Rough figures, taken from calculations and perturbed at random.

Result for vacancy-mediated Cr diffusion on the Ti sublattice in NTi (Fm-3m, #225, rock-salt) (remark: The lowest form has the vacancy as far from the guest as the definition allows, so they may repel, and be kept together only by the definition), approximate r²SCAN level, migration barrier (in all three dimensions): about 3.93 eV.
Entry for a Ca-on-Al substitution paired with a Cl-on-O substitution in α-Al2O3 (R-3c, #167): approximate HSE binding energy (positive if they attract) (Ca_Al(+1) + Cl_O(+1) → Ca_Al–Cl_O(+2)) = 0.5 eV.
If approximate r²SCAN is used for a C-on-S substitution paired with a Se-on-S substitution in 2H-MoS2 (remark: C_S–Se_S(-1) has its parts in two layers), the resulting binding energy (positive if they attract) (C_S(-1) + Se_S(0) → C_S–Se_S(-1)) is 0.1 eV.
Density functional theory with approximate PBE0 puts the binding energy (positive if they attract) (Sr_Hf(-2) + Ta_Hf(+1) → Sr_Hf–Ta_Hf(-1)) for a Sr-on-Hf substitution paired with a Ta-on-Hf substitution in o-HfO2 (Pca21, #29) at about 0.97 eV.
Within approximate r²SCAN+rVV10 with HSE06 band edges, the electron barrier from the lower sheet into the upper for a bilayer with WTeSe on top of WTe2 comes to about -0.6 eV.
Our approximate HSE estimate of the transition level above valence band (+2/+1) for a N-on-C substitution paired with a P-on-C substitution in 4H-CSi (P63mc, #186) is about 2.63 eV.
Our approximate r²SCAN estimate of the transition level above valence band (+6/+4) for a Mg-on-Hf substitution paired with a S-on-O substitution in monoclinic HfO2 (remark: Mg_Hf–S_O(+6) may not be converged; Mg_Hf–S_O(+4) may not be converged) is -0.44 eV.
The table lists the approximate r²SCAN upper bound on the migration barrier (in all three dimensions) for Hf migration by the vacancy mechanism in TiO2 (I41/amd, anatase, on Ti's site, paired with a vacancy of Ti, charge -4) (remark: The r2SCAN search in 216 sites also met a path whose top is at only about 2.3 eV) as 2.7 eV.
For Al(111) on ZrO2(001) (tetragonal zirconia structure) (remark: this method failed its lab check), the approximate r²SCAN+rVV10 work of separation is 0.99 J/m².
